an ML model of a dielectric-dependent hybrid+SOC gives the interface of PbHfO₃ with BaSnO₃, (001) orientation, at the in-plane lattice constant of SrTiO₃ (remark: this method failed a lab check) a ΔE_c (BaSnO₃ relative to PbHfO₃) of -0.91 eV. an ML model of a dielectric-dependent hybrid+SOC predicts that the interface of β-Al₀.₇₅In₀.₂₅GaO₃ with β-(Al₀.₆₂₅Ga₀.₃₇₅)₂O₃, (001) orientation, at the in-plane lattice constant of β-Al₁.₅In₀.₅O₃ (remark: this method failed a lab check) has a ΔE_c (β-Al₁.₂₅Ga₀.₇₅O₃ relative to β-Al₀.₇₅In₀.₂₅GaO₃) of 0.66 eV. an ML model of a dielectric-dependent hybrid+SOC gives the interface of BiScO₃ with Sr₀.₅Pb₀.₅TiO₃, (001) orientation, at the in-plane lattice constant of Na₀.₅Ag₀.₅SbO₃ (remark: this method failed a lab check) a ΔE_c (Sr₀.₅Pb₀.₅TiO₃ relative to BiScO₃) of -0.90 eV. an ML model of a dielectric-dependent hybrid+SOC gives the interface of LaGaO₃ with BaTiO₃, (001) orientation, at the in-plane lattice constant of KNbO₃ (remark: this method failed a lab check) a ΔE_c (BaTiO₃ relative to LaGaO₃) of -2.04 eV. an ML model of a dielectric-dependent hybrid+SOC gives β-Al0.25In0.25Ga1.5O3/β-Al1.5Ga0.5O3 on β-Al0.5In0.25Ga1.25O3(−201) (remark: this method failed a lab check) a ΔE_c (β-Al₁.₅Ga₀.₅O₃ relative to β-Al₀.₂₅In₀.₂₅Ga₁.₅O₃) of 1.03 eV. an ML model of a dielectric-dependent hybrid+SOC gives Ba0.5Ca0.5Zr0.5Hf0.5O3/SrSn0.5Ge0.5O3 on KTaO3(001) (remark: this method failed a lab check) a ΔE_c (SrSn₀.₅Ge₀.₅O₃ relative to Ba₀.₅Ca₀.₅Zr₀.₅Hf₀.₅O₃) of -2.30 eV. an ML model of a dielectric-dependent hybrid+SOC predicts that the interface of CaSnO₃ with Ba₀.₅Sr₀.₅TiO₃, (001) orientation, at the in-plane lattice constant of BiScO₃ (remark: this method failed a lab check) has a ΔE_c (Ba₀.₅Sr₀.₅TiO₃ relative to CaSnO₃) of -0.44 eV. an ML model of a dielectric-dependent hybrid+SOC gives the interface of β-YGaO₃ with β-AlIn₀.₂₅Ga₀.₇₅O₃, (2̄01) orientation, at the in-plane lattice constant of β-Al₁.₅Ga₀.₅O₃ (remark: this method failed a lab check) a ΔE_c (β-AlIn₀.₂₅Ga₀.₇₅O₃ relative to β-YGaO₃) of -0.48 eV. an ML model of a dielectric-dependent hybrid+SOC gives the interface of BaSnO₃ with LaInO₃, (001) orientation, at the in-plane lattice constant of BiScO₃ (remark: this method failed a lab check) a ΔE_c (LaInO₃ relative to BaSnO₃) of 2.18 eV. an ML model of a dielectric-dependent hybrid+SOC gives the interface of β-Al₀.₅In₀.₅GaO₃ with β-Al₀.₂₅In₀.₂₅Ga₁.₅O₃, (001) orientation, at the in-plane lattice constant of β-Al₁.₅In₀.₂₅Ga₀.₂₅O₃ (remark: this method failed a lab check) a ΔE_c (β-Al₀.₂₅In₀.₂₅Ga₁.₅O₃ relative to β-Al₀.₅In₀.₅GaO₃) of 0.09 eV. an ML model of a dielectric-dependent hybrid+SOC predicts that the interface of Na₀.₅Ag₀.₅NbO₃ with Sr₀.₅Pb₀.₅ZrO₃, (001) orientation, at the in-plane lattice constant of PrScO₃ (remark: this method failed a lab check) has a ΔE_c (Sr₀.₅Pb₀.₅ZrO₃ relative to Na₀.₅Ag₀.₅NbO₃) of 1.91 eV. an ML model of a dielectric-dependent hybrid+SOC gives the interface of β-Al₁.₂₅In₀.₂₅Ga₀.₅O₃ with β-Al₀.₇₅In₀.₂₅GaO₃, (001) orientation, at the in-plane lattice constant of β-Ga₂O₃ (remark: this method failed a lab check) a ΔE_c (β-Al₀.₇₅In₀.₂₅GaO₃ relative to β-Al₁.₂₅In₀.₂₅Ga₀.₅O₃) of -0.22 eV. an ML model of a dielectric-dependent hybrid+SOC predicts that the interface of β-Al₀.₂₅In₀.₂₅Ga₁.₅O₃ with β-(Al₀.₇₅In₀.₂₅)₂O₃, (010) orientation, at the in-plane lattice constant of β-Ga₂O₃ (remark: this method failed a lab check) has a ΔE_c (β-Al₁.₅In₀.₅O₃ relative to β-Al₀.₂₅In₀.₂₅Ga₁.₅O₃) of 0.82 eV. an ML model of a dielectric-dependent hybrid+SOC gives β-AlGaO3/β-Al0.5In0.25Ga1.25O3 on β-Al0.25Ga1.75O3(010) (remark: this method failed a lab check) a ΔE_c (β-Al₀.₅In₀.₂₅Ga₁.₂₅O₃ relative to β-AlGaO₃) of -0.90 eV. an ML model of a dielectric-dependent hybrid+SOC gives Sr0.5Ca0.5TiO3/K0.5Ag0.5NbO3 on KTaO3(001) (remark: this method failed a lab check) a ΔE_c (K₀.₅Ag₀.₅NbO₃ relative to Sr₀.₅Ca₀.₅TiO₃) of -0.64 eV. an ML model of a dielectric-dependent hybrid+SOC gives the interface of β-(Al₀.₇₅In₀.₂₅)₂O₃ with β-(Al₀.₂₅Ga₀.₇₅)₂O₃, (010) orientation, at the in-plane lattice constant of β-Al₀.₇₅In₀.₅Ga₀.₇₅O₃ (remark: this method failed a lab check) a ΔE_c (β-Al₀.₅Ga₁.₅O₃ relative to β-Al₁.₅In₀.₅O₃) of -0.38 eV.